Estimates, from a fitted model

For each compound: ML-estimated elastic constant C12 [GPa]; ML-estimated highest Γ-point phonon frequency [cm^-1]
intermetallic WNbV: 180 320
intermetallic Y0.65Er0.35Mn2: 28 260
Fe0.931Sr0.019O (Fm-3m): 120 410
BaNd2Al4Se10: 28 400
Mg3Cd4Te7 (magnesium cadmium telluride): 33 270
CrGe2 (chromium germanide): 41 270
AgH (silver hydride): 61 1100
Yb3C3F7: 37 1100
Ba2.99Mg0.01Bi1.96Al0.04Si3O12: 45 990
Ru0.9Y0.1O1.909 (ruthenium yttrium oxide): 140 740
VB1.96Al0.04: 120 950
NaRhF4 (sodium rhodium fluoride): 40 570
intermetallic Ir0.65Pd0.35: 210 220
Sb5Te2P3: 28 280
Sr2CeTiO6 (strontium cerium titanium oxide): 90 750
intermetallic Pr5Ga: 27 140